Surrogate-model predictions

| Compound | Space group | Case | Method | Remark | Result |
|---|---|---|---|---|---|
| Y2O3 | Ia-3 | +2 state of Si in interstitial configuration, bixbyite | ML-estimated r2SCAN | - | hopping barrier for long-range diffusion 1.72 eV |
| alpha-GaN | - | nearest-neighbor pair of a La_Ga substitution and substitutional C on the Ga sublattice | ML-predicted HSE06 | shallow levels aren't counted | energy of the +2/+1 transition above the valence band top 0.33 eV |